ML-HSE06 with spin–orbit coupling gives the Al0.8125In0.1875Sb–Al0.25Ga0.75As0.0625Sb0.9375 heterointerface on GaSb(110) (remark: this method failed a lab check) a VBO (first layer relative to the second layer) of -0.12 eV.

ML-HSE06 with spin–orbit coupling gives GaAs/In0.5Al0.25Ga0.25As on GaAs0.5P0.5(001) (remark: this method failed a lab check) a VBO (first layer relative to the second layer) of -0.04 eV.

ML-HSE06 with spin–orbit coupling predicts that the GaSb0.4375As0.5625–In0.5Al0.5As0.5Sb0.5 heterointerface on GaAs(001) (remark: this method failed a lab check) has a VBO (first layer relative to the second layer) of 0.01 eV.

ML-HSE06 with spin–orbit coupling gives the Cd0.5Mg0.5S0.625Te0.375–MgTe0.375S0.625 heterointerface on Zn0.625Cd0.375Se(001) (remark: this method failed a lab check) a VBO (first layer relative to the second layer) of 0.23 eV.

ML-HSE06 with spin–orbit coupling gives the Ga0.8125Al0.1875N–zinc oxide heterointerface on GaN(0001) (remark: this method failed a lab check) a VBO (first layer relative to the second layer) of -0.23 eV.

ML-HSE06 with spin–orbit coupling gives the In0.25Al0.125Ga0.625N–gallium nitride heterointerface on Al0.5Ga0.5N(0001) (remark: this method failed a lab check) a VBO (first layer relative to the second layer) of 0.22 eV.

ML-HSE06 with spin–orbit coupling gives the Ga0.375In0.625P–Al0.625In0.375P heterointerface on GaP(001) (remark: this method failed a lab check) a VBO (first layer relative to the second layer) of 0.43 eV.

ML-HSE06 with spin–orbit coupling gives Zn0.1875Cd0.8125Te/CdTe on Cd0.5625Mg0.4375Te(001) (remark: this method failed a lab check) a VBO (first layer relative to the second layer) of 0.01 eV.

ML-HSE06 with spin–orbit coupling gives the In0.25Ga0.75As0.75Sb0.25–In0.75Al0.25As0.4375Sb0.5625 heterointerface on InP(001) (remark: this method failed a lab check) a VBO (first layer relative to the second layer) of -0.33 eV.

ML-HSE06 with spin–orbit coupling gives the Zn0.5625Cd0.4375S0.4375Se0.5625–indium phosphide heterointerface on GaAs(001) (remark: this method failed a lab check) a VBO (first layer relative to the second layer) of -0.69 eV.

ML-HSE06 with spin–orbit coupling predicts that In0.125Ga0.875As/ZnSe on In0.5625Al0.4375P(001) (remark: this method failed a lab check) has a VBO (first layer relative to the second layer) of 0.91 eV.

ML-HSE06 with spin–orbit coupling predicts that In0.8125Al0.1875As0.4375P0.5625/In0.0625Ga0.9375As on In0.5Al0.5As(001) (remark: this method failed a lab check) has a VBO (first layer relative to the second layer) of -0.46 eV.

ML-HSE06 with spin–orbit coupling predicts that the Al0.8125In0.1875P–GaP0.625As0.375 heterointerface on GaAs(001) (remark: this method failed a lab check) has a VBO (first layer relative to the second layer) of -0.67 eV.

ML-HSE06 with spin–orbit coupling gives InP/In0.9375Al0.0625As0.25P0.75 on In0.55Ga0.45As(001) (remark: this method failed a lab check) a VBO (first layer relative to the second layer) of -0.11 eV.

ML-HSE06 with spin–orbit coupling predicts that the Ge0.90625Si0.09375–Ge0.4375Si0.5625 heterointerface on Si(110) (remark: this method failed a lab check) has a VBO (first layer relative to the second layer) of 0.51 eV.

ML-HSE06 with spin–orbit coupling predicts that the CdTe0.3125S0.6875–Al0.375Ga0.625As0.4375Sb0.5625 heterointerface on InP(001) (remark: this method failed a lab check) has a VBO (first layer relative to the second layer) of -0.82 eV.